Q: What does ML-r²SCAN+rVV10 give for a (100) slab of TbS₂ (space group P2₁/c)?
A: The surface energy σ is 0.78 J m⁻².

Task: estimate the ML-r²SCAN with HSE06's shift result for melt-quenched amorphous zinc germanium oxide (Zn₀.₈₈Ge₀.₁₂O₁.₁₂) (remark: a learned potential made the glass; this method failed a lab check).
Answer: estimated optical band gap (Tauc) 2.38 eV

Q: What does ML-DFT (r2SCAN) give for amorphous Te73Si27 oxide (remark: a learned potential made the glass)?
A: The ε(0) is 15.6.

Q: What does ML-r²SCAN+rVV10 give for AlAgTe₂ (space group I-42d)?
A: The low-frequency dielectric constant is 9.4.

Task: estimate the ML-r²SCAN+rVV10 result for double perovskite NbLuCa₂O₆.
Answer: bulk modulus K 163 GPa

Task: estimate the ML-r²SCAN+rVV10 result for melt-quenched amorphous gallium zinc tin oxide (Ga₀.₅₅Zn₀.₂₄Sn₀.₂₁O₁.₄₈₅) (remark: a learned potential made the glass).
Answer: energy of formation ΔEf -1.85 eV atom⁻¹

Q: What does ML-HSE06+D3 give for Gd3Bi5O12 (space group Ia-3d)?
A: The low-frequency dielectric constant is 25.7.

Q: What does ML-r²SCAN with HSE06 band edges give for NbO in contact with H-terminated diamond (001) (remark: this method failed a lab check)?
A: The electron Schottky barrier is 4.74 eV.

Q: What does ML-DFT (r2SCAN) give for RuSi on amorphous HfO2 with 4.5 O/nm² between them (remark: a learned potential made the glass)?
A: The W_sep (unrelaxed) is 3.03 J m⁻².

Q: What does ML-r²SCAN with HSE06 band edges give for LaZn5 on CdS(0001) (remark: this method failed a lab check)?
A: The electron Schottky barrier is -0.37 eV.

Q: What does ML-r²SCAN+rVV10 give for the Pd (100)–ML SnO interface?
A: The Wad (unrelaxed) is 2.52 J m⁻².

Task: estimate the ML-hybrid DFT (HSE06) result for Co on Sr's site in SrAg2SiS4 (space group I222) (remark: further charges may be stable).
Answer: (-/0) acceptor level above the valence band 0.86 eV

Task: estimate the ML-HSE06+SOC result for the junction between GaSb₀.₉₃₇₅As₀.₀₆₂₅ and AlSb₀.₆₂₅As₀.₃₇₅ on AlAs₀.₅Sb₀.₅(001) (remark: this method failed a lab check).
Answer: band offset VBM(GaAs₀.₀₆₂₅Sb₀.₉₃₇₅) − VBM(AlAs₀.₃₇₅Sb₀.₆₂₅) 0.73 eV

Task: estimate the ML model of the study of adsorption in HSE06 (starting from r²SCAN+rVV10's structures) result for the (100) surface of Mg3CdTe4 (space group P-43m).
Answer: adsorption energy E_ads of CO calculated with the HSE06 hybrid functional -0.21 eV

Task: estimate the ML-r²SCAN+rVV10 with HSE06 band edges result for the Sr (111)–MgTiO₃ (10−14) interface.
Answer: electron Schottky barrier 0.59 eV

Q: What does ML-r²SCAN+rVV10 with HSE06 band edges give for Se_Te in GeSeTe (space group P2₁/c) (growth conditions giving the lowest defect formation energy) (remark: further charges may be stable)?
A: The defect formation enthalpy with the Fermi energy at midgap is -0.01 eV.

Q: What does ML-DFT (r2SCAN) give for Te₃Pd₄Bi₄ (space group Immm)?
A: The E_f is -0.27 eV atom⁻¹.

Task: estimate the ML-r²SCAN+U result for NO (space group Cccm).
Answer: E_f -0.11 eV atom⁻¹

Q: What does ML-DFT (r2SCAN) give for a (10-10) slab of Nb₃Zr (space group P6₃/mmc)?
A: The electron work function is 3.89 eV.

Task: estimate the ML-r²SCAN+rVV10 result for RbGdTe4 (space group P4/nbm).
Answer: estimated band-gap energy 0.46 eV

Task: estimate the ML-hybrid DFT (HSE06) result for Ga_Sb in In₂AgSbTe₂ (space group I-4m2) (remark: further charges may be stable).
Answer: (0/+) donor level above the valence band 0.01 eV

Q: What does ML-r²SCAN+rVV10 with HSE06 band edges give for an Al (110) contact to BaCu₂S₂ (001) (remark: this method failed a lab check)?
A: The electron Schottky barrier is 1.27 eV.

Task: estimate the ML-r²SCAN+rVV10 on a learned potential's paths result for Se migration by the interstitial mechanism in KCrSeS (space group R3m) (charge: 3, path: the easiest).
Answer: migration barrier Em 0.38 eV

Task: estimate the ML-r²SCAN+rVV10 result for the (001) surface of Ge (space group P21/m).
Answer: electron work function 4.68 eV